Learned estimates of DFT results for possibly hypothetical materials (not calculations).

formula, space group, system, theory, remark, result
tetragonal La2Pd2In(201), "P4/mbm, #127", -, ML-r2SCAN, -, H adsorption energy (r2SCAN) -0.50 eV
amorphous Si78Al12La10 oxide, -, -, ML-HSE06, a learned potential made the glass, estimated electronic gap counting tail states 5.81 eV
Zr, P63/mmc, dilute In solute, ML-r2SCAN, -, solution energy referenced to the solute's elemental chemical potential -0.91 eV
triclinic La2GeO4(CO3), "P-1, #2", -, "ML-HSE06, on the structure from r²SCAN+U", -, electronic part of the relative permittivity (εel) 3.42